Learned estimates of DFT results for materials that may not exist (not calculations):

ML-r²SCAN+rVV10 with HSE06 band edges gives BaZrO₃ (100) on a LiRhO₂ (0001) substrate, lattice match 2 a band offset VBM(BaZrO₃) − VBM(LiRhO₂) of -0.79 eV.

ML-r2SCAN meta-GGA predicts that In₃Fe₆Co₁₂SiIr₂ (Cm, #8) has a formation energy per atom of -0.08 eV atom⁻¹.

ML-r²SCAN0 predicts that Sr₂TiO₃F₂ (P4/nmm, #129) (remark: without LO-TO splitting) has a highest-frequency Γ mode without LO–TO splitting of 836 cm⁻¹.

ML-r²SCAN+rVV10 with HSE06 band edges predicts that CuZn (110)/fluorite-type SrF₂ (111) has an Ec − EF at the interface of 3.59 eV.